CoLuTe3 (cobalt lutetium telluride) (space group R-3) by ML-r2SCAN+rVV10 -> vib. free energy (100 K) 15.5 meV atom⁻¹
Rb2TiF5 (space group P-31m) by ML-r2SCAN+U -> vib. free energy (100 K) 34.4 meV atom⁻¹